Estimates for ideal, clean interfaces

At the ML-estimated r2SCAN+rVV10 level, I4/mcm Zr2Si(001) on Pn-3m SiC2N4(100) (remark: this method failed a lab check: work of separation) shows a work per unit area to separate the interface into two free surfaces of 2.66 J/m2. At the ML-estimated r2SCAN+rVV10 level, YZn(110) grown on yttrium hexaboride (110) shows a work per unit area to separate the interface into two free surfaces of 3 J/m2. At the ML-estimated r2SCAN+rVV10 level, PdCu3(110) grown on TaRuSb(110) (remark: this method failed a lab check: work of separation) shows a work per unit area to separate the interface into two free surfaces of 3.28 J/m2. At the ML-estimated r2SCAN+rVV10 level, cuprous oxide (111) grown on zirconium diselenide (0001) shows a work per unit area to separate the interface into two free surfaces of 0.61 J/m2. According to ML-estimated r2SCAN+rVV10, P63/mmc Ti2InN(0001) on Fm-3m LiBr(100) (remark: this method failed a lab check: work of separation) has a work per unit area to separate the interface into two free surfaces of 0.81 J/m2. According to ML-estimated r2SCAN+rVV10, the strontium stannate (001)–vanadium(110) interface (remark: this method failed a lab check: a work of adhesion's change between two substrates) has a reversible work per unit area to separate the interface into two free surfaces of 4.5 J/m2. According to ML-estimated r2SCAN+rVV10, Rh(001) on Ca-ended CaZrO3(010) (orthorhombic perovskite structure) (remark: this method failed a lab check: a work of adhesion's change between two substrates) has a reversible work per unit area to separate the interface into two free surfaces of 1.45 J/m2. According to ML-estimated r2SCAN+rVV10, AlGaN2(100) [wurtzite (11-20)] grown on bismuth tantalate (010) has a work per unit area to separate the interface into two free surfaces of 1.79 J/m2.